Estimates for ideal, clean interfaces

crystal, functional, remark, work of interfacial separation [J/m²]
Cr3C2(100) (Pnma) deposited on Cu2CdGeSe4(001) (I-42m), surrogate r2SCAN+rVV10, this method failed a lab check: work of separation, 2.41
MnIr(112) (P4/mmm) deposited on W2C(010) (Pbcn), surrogate r2SCAN+rVV10, -, 4.57
Nb(110) (Im-3m) deposited on Zr3Al3C5(0001) (P6_3/mmc), surrogate r2SCAN+rVV10, -, 2.99
RbPrSe2(0001) (R-3m) deposited on KLaS2(0001) (R-3m), surrogate r2SCAN+rVV10, -, 1.16
CuS2(100) (Pa-3) deposited on Cs2HgO2(101) (I4/mmm), surrogate r2SCAN+rVV10, this method failed a lab check: work of separation, 0.3
LaMg3(111) (Fm-3m) deposited on Ti3AlC2(0001) (P6_3/mmc), surrogate r2SCAN+rVV10, -, 2.62
C2/m NbAs2(20-1) on C2/m Ni3Sn4(20-1), surrogate r2SCAN+rVV10, -, 1.98
CdSe(110) (F-43m) deposited on RbTmO2(10-14) (R-3m), surrogate r2SCAN+rVV10, -, 0.52
Cu2SnTe3(101) (Imm2) deposited on Co(0001) (P6_3/mmc), surrogate r2SCAN+rVV10, -, 1.74
LuPd(100) (Pm-3m) deposited on FeNi3(100) (Pm-3m), surrogate r2SCAN+rVV10, -, 4.13
ZrSiSe(001) (P4/nmm) deposited on TiAl(110) (P4/mmm), surrogate r2SCAN+rVV10, -, 1.34
P-6m2 MoC(11-20) on I-42d SiO2(101), surrogate r2SCAN+rVV10, this method failed a lab check: work of separation, 2.35